Rough figures, taken from calculations and perturbed at random

[approximate DFT-HSE06] α-Al2O3 (space group R-3c), La on Al's site next to Si on Al's site (remark: some electrons of La_Al–Si_Al(-3) may be the host's own): transition level above valence band (-1/-3) = 7.81 eV
[approximate DFT-HSE06] HfO2 (space group Pca21), Ti on Hf's site next to Y on Hf's site (remark: the host may rearrange around Ti_Hf–Y_Hf(+1)): transition level above valence band (+1/0) = 1.03 eV
[approximate DFT-HSE06] hexagonal boron nitride, N vacancy adjacent to a B antisite on the N site (remark: B_N–v_N(-2) has rearranged away from the named sites): binding energy (positive if they attract) (B_N(-1) + v_N(-1) → B_N–v_N(-2)) = 0.78 eV
[approximate DFT-HSE06] ZrSiO4 (space group I41/amd), F on O's site next to F on O's site (remark: F_O–F_O(0) has rearranged away from the named sites; the host may rearrange around F_O–F_O(0); the host may rearrange around F_O(-1)): binding energy (positive if they attract) (F_O(-1) + F_O(+1) → F_O–F_O(0)) = 0.7 eV